A fitted model's guesses for materials that may not exist (not first-principles results).

According to ML-r²SCAN, rhombohedral SrAl2Sb2O7 [R32, No. 155] has a total infrared intensity of 7201 km/mol.